Machine-learning estimates, not calculations

Crystal; Theory; Remark; Ideal work of separation [J m-2]
cubic MgAu (111) on top of trigonal MgBr2 (0001); surrogate r²SCAN+rVV10; this method failed a lab check: work of separation; 0.29
Im-3m W(100) on Pm-3m PrHg(111); surrogate r²SCAN+rVV10; -; 3.07
orthorhombic CaTi2O4 (001) on top of tetragonal Sn (100); surrogate r²SCAN+rVV10; -; 1.43
tetragonal HfO2 (001) on top of trigonal CdAs2O6 (10-12); surrogate r²SCAN+rVV10; -; 1.15